Rough figures, taken from calculations and perturbed at random.

Property: lowest energy found relative to the nearest pair (charge -3, 4.24 Å apart); system: a C–La defect pair (CO–LaHf) in monoclinic hafnium dioxide (P2$_{1}$/c, #14); approximate r2SCAN value: -0.5 eV.
The approximate HSE06 (VASP, unrelaxed, k points: 2) number for the shift of the electron barrier of B substituting for Si in plane 3 (site 2, 4 Si neighbors) at the a-Ti$_{0.50}$Si$_{0.50}$/Si interface, sample 26 is 0.30 eV.
Applied to vacancy-mediated Nb diffusion on the Ge sublattice in rutile germanium oxide (P4$_{2}$/mnm, #136, charge state -3), approximate r2SCAN gives the migration barrier (along [0 0 1]) as about 4.60 eV.
System: a ZnCdSe (Zn fraction 0.4375)/In$_{0.5625}$Al$_{0.4375}$As$_{0.125}$P$_{0.4375}$Sb$_{0.4375}$ heterostructure on a (110) InP substrate (remark: this method failed a lab check: barrier for electrons); functional: approximate HSE06 + SOC; electron barrier from the first layer into the second: 1.02 eV.
Checked the approximate r²SCAN+rVV10 with HSE06 band edges electron barrier from the lower sheet into the upper for PdS2 on GaSe and got about -0.66 eV.
Applied to CsCuO(110) [Cmcm] contacted by Ta(110) [Im-3m] (remark: this method failed a lab check: a barrier's change between two metals on one substrate), approximate r²SCAN+rVV10 with HSE06 band edges gives the hole barrier as about 0.3 eV.
The approximate HSE06 + SOC data give the hole barrier from the first layer into the second for an AlGaSb (Al fraction 0.5)/InAs heterostructure on a (001) In$_{0.0625}$Ga$_{0.9375}$Sb substrate as 0.4 eV.
If approximate r2SCAN is used for vacancy-mediated Mn diffusion on the Pt sublattice in platinum (remark: In r2SCAN the guest polarises the host, so that the supercell has 16 Bohr magnetons at the lowest form, and 8 at the saddle), the resulting activation energy of diffusion is 1.6 eV.
At the approximate r2SCAN level, the unrelaxed work of separation for HfO$_{2}$ with a largely disordered MoSr metal gate, with 7 interfacial O atoms per nm² (remark: a learned potential made the glass) is 2.9 J/m².
If approximate r2SCAN is used for Ba in Cu at 650 K, the resulting segregation energy at the deepest site is about -2.73 eV.
Checked the approximate r2SCAN migration barrier (along [1 0 0]) for C migration by the interstitial mechanism in HfZrO4 (Pc, ordered ferroelectric, charge -2) and got 1.20 eV.
With exchange and correlation described by approximate HSE06, the binding energy (positive if they attract) (Fermi level at the valence band's top) for a B–S defect pair (BGa–SAs) in gallium(III) arsenide is about -0.45 eV.
The approximate r2SCAN prediction for the transition level above valence band (-2/-3) of Zr on Y's site next to a vacancy of Y in cubic Y2O3 (Ia-3) (remark: at or just beyond a band edge in HSE06) is about 4.7 eV.
The solute-vacancy binding energy (positive if they attract) for vacancy-mediated Nb diffusion on the Ir sublattice in iridium, according to approximate r2SCAN, is -0.03 eV.
